Calculated results with some random noise added

Formula, Space group, Case, Method, Remark, Result
monoclinic HfO2, P21/c, Sn at a site normally held by Hf directly beside substitutional Lu on the Hf site, approximate HSE06, -, pair binding energy (Lu_Hf(0) + Sn_Hf(0) → Lu_Hf–Sn_Hf(0)) 0.52 eV
4H-SiC, -, Cl occupying one C site next to a single C atom replacing Si, approximate HSE06, C_Si–Cl_C can rearrange into a lower defect, +2/+1 ionization level above the VBM 2 eV
wurtzite AlN, -, Ge on Al's site next to Zn on Al's site, approximate HSE06, -, +1/0 transition level relative to the CBM (downward) 5.32 eV
bulk 2H-WSe2, -, one Re atom in place of a host W atom and the P-on-Se substitution side by side, approximate HSE06, the donor level of Re_W is probably too deep, defect-pair binding energy for P_Se(-1) + Re_W(+1) → P_Se–Re_W(0) 0.43 eV
θ-Al2O3, -, vacancy on the oxygen site beside hafnium on the aluminum site, approximate HSE06, -, binding energy (positive if they attract) (Hf_Al(0) + v_O(0) → Hf_Al–v_O(0)) 1.44 eV
"SiGe, ordered as zinc blende (the real alloy is random)", -, C-on-Si substitution paired with the V_Ge defect at nearest-neighbour distance, approximate HSE06, C_Si–v_Ge(0) can rearrange into a lower defect; C_Si–v_Ge(-1) can rearrange into a lower defect, thermodynamic charge transition level (0/-1) from the valence band 0.24 eV
C-type Y2O3, -, nearest-neighbour configuration of one Ca atom in place of a host Y atom and Hf at a site normally held by Y, approximate HSE06, -, fixed-charge binding energy (q = 0) 0.75 eV
α-quartz SiO2, P3221, F substituting for O with the F interstitial as its nearest neighbour, approximate HSE06, F_i can rearrange into a lower defect, binding energy (positive if they attract) (F_O(-1) + F_i(-1) → F_O–F_i(-2)) -0.53 eV
ZrSiO4, I41/amd, interstitial H paired with La substituting for Zr at nearest-neighbour distance, approximate HSE06, -, 0/-2 charge-state transition energy above the VBM 4.68 eV
bixbyite Sc2O3, -, Mg_Sc substitution beside F in place of one O atom, approximate HSE06, -, fixed-charge binding energy for F_O(+1) + Mg_Sc(0) → F_O–Mg_Sc(+1) 0.31 eV
"hafnon, HfSiO4", -, H interstitial immediately neighbouring the Si-on-Hf substitution, approximate HSE06, some electrons of Si_Hf–H_i(-3) may be the host's own, binding energy for E_F pinned at the conduction band's bottom -0.2 eV
zinc-blende GaAs, -, Si in place of one Ga atom beside O in place of one As atom, approximate HSE06, -, binding energy (positive if they attract) (O_As(+1) + Si_Ga(+1) → O_As–Si_Ga(+2)) 0.28 eV
rock-salt MgO, -, vacancy on the O sublattice and an interstitial H atom side by side, approximate HSE06, the atom fills the vacancy; at or just beyond a band edge in HSE06, +1/-1 charge-state transition energy above the VBM 6.52 eV
beta-Ga2O3, -, nearest-neighbor pair of a vacant Ga site and a S_O substitution, approximate HSE06, S_O–v_Ga can rearrange into a lower defect; v_Ga can rearrange into a lower defect, association energy for S_O(0) + v_Ga(-3) → S_O–v_Ga(-3) 0.37 eV
β-Si3N4, -, C on N's site next to Ti on Si's site, approximate HSE06, -, binding energy for all-neutral constituents -0.29 eV
monoclinic ZrO2, P21/c, Y at a site normally held by Zr with a single Sr atom replacing Zr as its nearest neighbour, approximate HSE06, the host may rearrange around Sr_Zr–Y_Zr(0); the host may rearrange around Sr_Zr(0), binding energy with pair and constituents neutral 0.76 eV